{"compound": "Rb2RhOCl5", "space_group": "Cmcm", "method": "ML-r²SCAN+rVV10 and HSE06", "ωLO,max [cm^-1]": 808}
{"compound": "monoclinic As₂O₅", "space_group": "C2/c", "system": "(001) surface, from the bulk band edges", "method": "ML-HSE06", "electron affinity χ [eV]": 6.6}
{"compound": "triclinic CoInF₆", "space_group": "P1̄", "method": "ML-r²SCAN+U", "me* (DOS) [m₀]": 26}
{"compound": "cubic K₂RuTaSe₆", "space_group": "Fm3̄m", "method": "ML-HSE06", "site magnetic moment (max.) [μ_B]": 1.1}
{"compound": "triclinic Ba₂In₂Sb₂P", "space_group": "P1̄", "method": "ML-r²SCAN+rVV10", "L*": 72}
{"compound": "orthorhombic Zn₃Co₃SiHgPt₅", "space_group": "Pmmm", "method": "ML-r²SCAN", "ε2 at 2 eV excluding the intraband (Drude) term": 21}
{"compound": "orthorhombic BaCa₃Mn₆Al₁₆Fe₂", "space_group": "Amm2", "method": "ML-r²SCAN", "elastic constant C66 [GPa]": 59}
{"compound": "orthorhombic SrNbGa₂Cu₂AgPd₃", "space_group": "Pmma", "method": "ML-r²SCAN", "V/N [A^3/atom]": 17}